Properties predicted by machine learning for real and hypothetical materials (not calculations)

Calculations on ordered CsAl0.5In1.5TlAs3 [P-1] with ML-r2SCAN+rVV10 yield a compression modulus of 29.1 GPa.
Calculations on LaZr3Si4SnPt7 [Cmmm] with ML-r2SCAN yield a compression modulus of 172 GPa.
With ML-r2SCAN, we obtain for SrPRuO5 [Cmc21] a compression modulus of 110 GPa.
Calculations on In4Mo4As5 [P4332] with ML-r2SCAN+rVV10 yield a compression modulus of 93 GPa.
With ML-r2SCAN, we obtain for Li3Al2(PO4)3 [P-1] a compression modulus of 112 GPa.
Calculations on GaNi4Pt19Cu8 [Cmmm] with ML-r2SCAN yield a compression modulus of 229 GPa.
With ML-r2SCAN, we obtain for ZrAl2Si [I4/mmm] a compression modulus of 118 GPa.
With ML-r2SCAN, we obtain for PuNi2Ge2 [P4/nmm] a compression modulus of 127 GPa.
With ML-r2SCAN, we obtain for LiSn4(PO4)3 [C2] a compression modulus of 22.4 GPa.
With ML-r2SCAN, we obtain for Mg3Zr8Sc16Cu21 [C2/c] a compression modulus of 95 GPa.
Calculations on Sc3BN2 [P63/mmc] with ML-r2SCAN yield a compression modulus of 170 GPa.
Calculations on CoMn2Si [P63/mmc] with ML-r2SCAN yield a compression modulus of 146 GPa.